The numbers that follow are not calculations or measurements: all are machine-learned estimates of what the specified method would give. Some random noise has been added.

Property: dopant segregation energy (best interface site relative to the semiconductor interior, negative if the interface is preferred); system: the F_i defect at the junction of amorphous Ca0.8Ge0.2O1.2 and SiGe(001) (remark: an idealized interface; a learned potential made the glass); ML-r2SCAN value: -2.05 eV.
The relaxed interfacial work of separation obtained with ML-r2SCAN for a film of Mo(110) on BaO-ended cubic perovskite-type BaTiO3(001) with 4.7 C atoms per square nanometre at the interface (remark: not checked against measurements) is 0.7 J/m².
ML-r2SCAN | alpha-FeSi2 on SiGe(001) with substitutional S at the interface (remark: an idealized interface) | energy of segregation (dopant at the optimal interface site minus dopant in the semiconductor) | -1.9 eV
What does ML-r2SCAN give for the work of separation (relaxed separated slabs minus the joined interface, per unit area, with the impurity on its preferred side) of rock salt-type CaO(110) coated with Mo(110), with S at a coverage of 1.00 ML at the boundary (remark: not checked against measurements)? 0.67 J/m2.
For a system consisting of the Zn_i defect trapped by the vacancy-centred Se2V cluster in Si, the ML-HSE06 neutral-interstitial binding energy is 3.9 eV.
In ML-HSE06, the pairwise binding energy associated with C at a site normally held by Sb as a nearest neighbour of the C_Sb substitutional defect in GaSb (remark: all defects neutral) is -0.50 eV.
